Surrogate-model predictions

rutile GeO2 [P42/mnm], C on O's site next to Si on Ge's site
functional: ML-predicted HSE06
remark: shallow levels aren't counted
transition level ε(1-/2-) measured from the VBM: 3.25 eV

HfO2 [Pca21], C on Hf's site next to P on O's site
functional: ML-predicted HSE06
association energy (energy cost of separating the pair) for Fermi level at the host's own trapped hole's level: 2.42 eV

cubic BAs [F-43m], F on As's site next to Mn on B's site
functional: estimated HSE06
association energy (energy cost of separating the pair) for (F_As–Mn_B)¹⁺ from F_As¹⁺ + Mn_B⁰: 1.32 eV

aluminium nitride (AlN), vanadium interstitial migration, q = 0
functional: ML-predicted HSE06
migration barrier: 1.57 eV

SiC [P63mc], Mg migration by the interstitial mechanism, 4H, charge +2
functional: estimated r2SCAN
migration barrier: 2.43 eV

nickel (Ni), nickel-vacancy-assisted migration of nickel-site antimony
functional: estimated r2SCAN
migration barrier: 1.31 eV

wurtzite GaN [P63mc], W on Ga's site next to interstitial K
functional: ML-predicted HSE06
association energy (energy cost of separating the pair) for (W_Ga–K_i)²⁺ from W_Ga¹⁺ + K_i¹⁺: -0.25 eV

YF3 [Pnma], Fe migration by the interstitial mechanism, orthorhombic, charge +2
functional: ML-HSE06
migration barrier: 1.53 eV

A-type lanthanum(III) oxide, Ge_La-W_La complex
functional: surrogate HSE06
association energy (energy cost of separating the pair) for (Ge_La–W_La)³⁻ from Ge_La³⁻ + W_La⁰: 0.84 eV

bixbyite In2O3 [Ia-3], B on In's site next to interstitial vanadium (V, which isn't a vacancy)
functional: estimated HSE06
remark: shallow levels aren't counted
transition level ε(2+/1+) measured from the VBM: 2.32 eV

gallium(III) arsenide (GaAs), As_Ga-Li_i complex
functional: ML-predicted HSE06
association energy (energy cost of separating the pair) for (As_Ga–Li_i)²⁺ from As_Ga¹⁺ + Li_i¹⁺: -0.3 eV

beta-Si3N4 [P63/m], C on Si's site next to Zn on Si's site
functional: ML-HSE06
association energy (energy cost of separating the pair) for Fermi level in the middle of the gap: 0.49 eV

sapphire (aluminium oxide), Mg_Al-Li_i complex
functional: ML-predicted HSE06
remark: shallow levels aren't counted
transition level ε(2+/1+) measured down from the CBM: 8.05 eV

quartz (silicon dioxide) [P3_221], As_O-Zr_Si complex
functional: ML-predicted HSE06
remark: shallow levels aren't counted
transition level ε(2+/1+) measured down from the CBM: 6.14 eV

monoclinic gallia, Ag_Ga-Li_Ga complex
functional: estimated HSE06
association energy (energy cost of separating the pair) for Fermi level at the conduction band minimum: -1.39 eV

monoclinic zirconium oxide, zinc interstitial migration, q = 0
functional: ML-predicted HSE06
migration barrier: 2.14 eV

Sc2O3 [Ia-3], S migration by the interstitial mechanism, bixbyite, charge 0
functional: ML-r2SCAN
migration barrier: 1.22 eV

C-type yttrium(III) oxide, In_Y-Se_O complex
functional: ML-estimated HSE06
remark: shallow levels aren't counted
transition level ε(4+/2+) measured from the VBM: 0.53 eV

zircon-type hafnium orthosilicate, In_Hf-V_Hf complex
functional: ML-predicted HSE06
remark: shallow levels aren't counted
transition level ε(0/1-) measured from the VBM: 1.28 eV

diamond-cubic Ge [Fd-3m], As on Ge's site next to Re on Ge's site
functional: surrogate HSE06
association energy (energy cost of separating the pair) for Fermi level in the middle of the gap: 0.09 eV

anatase TiO2 [I41/amd], vacancy of O next to interstitial Na
functional: ML-HSE06
association energy (energy cost of separating the pair) for (V_O–Na_i)³⁺ from V_O²⁺ + Na_i¹⁺: -0.14 eV

aluminium arsenide (AlAs), Si_As-Zn_Al complex
functional: estimated HSE06
remark: shallow levels aren't counted
transition level ε(1-/2-) measured from the VBM: 0.47 eV

zinc(II) oxide (ZnO), Na_Zn-Te_O complex
functional: ML-HSE06
remark: shallow levels aren't counted
transition level ε(0/1-) measured from the VBM: 1.32 eV

elemental silicon (Si), Li_i-N_i complex
functional: estimated HSE06
association energy (energy cost of separating the pair) for (Li_i–N_i)⁰ from Li_i¹⁺ + N_i¹⁻: 1.37 eV